Neural-network predictions for real and hypothetical materials (not simulated directly)

Calculations on a-Ta2O5–Al2O3–SiO2–La2O3 (46.8 mol% Ta2O5, 31.2 mol% Al2O3, 16.5 mol% SiO2, 5.5 mol% La2O3) with ML-hybrid DFT (HSE06) (remark: a learned potential made the glass) yield an estimated gap with tail states of 4.9 eV.
Calculations on a-Ge2As21Te28Se49 (at.%) with ML-hybrid DFT (HSE06) (remark: a learned potential made the glass) yield an estimated gap without tail states of 1.7 eV.
With ML-r2SCAN+D3, we obtain for amorphous Sb7Te11Si10Se72 (remark: a learned potential made the glass) an estimated gap without tail states of 1.4 eV.
Calculations on amorphous As17Ge4Se56Te23 with ML-hybrid DFT (HSE06) (remark: a learned potential made the glass) yield an estimated gap without tail states of 1.8 eV.
With ML-hybrid DFT (HSE06), we obtain for a-Si0.52Y0.48O1.53N0.15 (remark: a learned potential made the glass) an estimated gap with tail states of 5.0 eV.
With ML-DFT (r2SCAN), we obtain for amorphous Sb64Al36 oxynitride with 13% N (remark: a learned potential made the glass) an estimated gap with tail states of 2.4 eV.
With ML-DFT (r2SCAN), we obtain for a-Al0.51Si0.49O1.33N0.27 (remark: a learned potential made the glass) an estimated gap with tail states of 3.7 eV.
Calculations on a-SiO2–MgO (67 mol% SiO2, 33 mol% MgO) with ML-DFT (r2SCAN) (remark: a learned potential made the glass) yield an estimated gap with tail states of 4.4 eV.
Calculations on a-Si0.57W0.26Sr0.17O1.88N0.14 with ML-DFT (r2SCAN) (remark: a learned potential made the glass) yield an estimated gap with tail states of 3.0 eV.
Calculations on a-Ga11Si7Se18S64 (at.%) with ML-r2SCAN+D3 (remark: a learned potential made the glass) yield an estimated gap without tail states of 1.7 eV.
With ML-hybrid DFT (HSE06), we obtain for a-SiO2–Ta2O5–La2O3–TiO2 (56.2 mol% SiO2, 13.7 mol% Ta2O5, 11.2 mol% La2O3, 18.7 mol% TiO2) (remark: a learned potential made the glass) an estimated gap with tail states of 4.8 eV.
With ML-r2SCAN+D3, we obtain for amorphous Ge25Se61Si14 (remark: a learned potential made the glass) an estimated gap without tail states of 1.8 eV.
Calculations on a-Sb22Te48Se7S23 (at.%) with ML-r2SCAN+D3 (remark: a learned potential made the glass) yield an estimated gap without tail states of 1.0 eV.
With ML-DFT (r2SCAN), we obtain for amorphous Ni55Si45 oxide (remark: a learned potential made the glass) an estimated gap with tail states of 3.4 eV.
Calculations on amorphous Te73Y18La9 oxynitride with 36% N with ML-DFT (r2SCAN) (remark: a learned potential made the glass) yield an estimated gap with tail states of 2.0 eV.
With ML-DFT (r2SCAN), we obtain for amorphous S74Al20Y6 oxynitride with 18% N (remark: a learned potential made the glass) an estimated gap with tail states of 3.5 eV.